These calculated values have been blurred a little, so none is exact

{"formula": "molybdenite (MoS₂)", "sg": "P6₃/mmc, no. 194", "case": "substitutional N impurity at the S site next to a substitutional C impurity at the S site", "xc": "approximate HSE", "remark": "C_S–N_S(-3) has its parts in two layers; at or just beyond a band edge in HSE06", "transition level (−1/−3) above E_v [eV]": 1.55}
{"formula": "rhombohedral LaAlO3", "sg": "R-3c", "case": "F on O's site next to N on O's site", "xc": "approximate HSE", "remark": "the host may rearrange around F_O–N_O(+2)", "double donor level (+2/+1) above E_v [eV]": 1.61}